Surrogate-model predictions

According to ML-predicted DFT-HSE06, Re migration by the vacancy mechanism in SiC (space group P63mc) (4H, on C's site, paired with a vacancy of C, charge -1) has a migration barrier of 4.22 eV.